Surrogate-model predictions

wurtzite ZnO [P63mc], substitutional Al on the Zn sublattice paired with Ta at a Zn site | ML-estimated HSE06 | fixed-charge binding energy for Al_Zn(+1) + Ta_Zn(+1) → Al_Zn–Ta_Zn(+2): -0.5 eV
polar orthorhombic HfO2, complex of a N atom occupying an O site and Sc substituting for Hf | ML-predicted HSE06 | pair binding energy at total charge 0: 0.36 eV
Y2O3 [Ia-3], vacancy-mediated B_Y (V_Y partner) in charge state -3, bixbyite | ML-predicted r2SCAN | kinetic barrier to long-range diffusion: 2.29 eV
alpha-SnO, Fe on Sn's site next to N on O's site | estimated HSE06 | binding energy with pair and constituents neutral: 0.83 eV